Machine-learning estimates for possibly hypothetical materials

Pt6CeGe4 [P-6m2] by ML-r²SCAN -> formation energy from the elements -0.7 eV/atom
SnAl2Na2S6 [C2/m], interstitial tin by ML-HSE06 (remark: further charges may be stable) -> (+1/0) thermodynamic transition level above the valence band edge 2.0 eV
WV2O6 [P42/mnm], (100)-oriented surface, from the bulk band edges by ML-HSE06 -> valence band maximum below the vacuum level 7.2 eV
PdSr3 [Cmcm], (130)-oriented surface by ML-r²SCAN -> Ead of H using r²SCAN -0.7 eV
Ge31P11Se58 glass by ML-r²SCAN (remark: a learned potential made the glass) -> static dielectric constant 11
Bi2Ge2Se5 [P-3m1], (0001) surface by ML-r2SCAN+rVV10 -> valence band maximum below the vacuum level 5.7 eV
Ti5Sc2BSb5 [R3], (11-20)-oriented surface by ML-r²SCAN -> surface energy 1.1 J/m²
Rb6AlGePdS8 [P1], palladium-on-sulfur antisite by ML-HSE06 (remark: further charges may be stable) -> (0/−1) thermodynamic transition level above the valence band edge 1.5 eV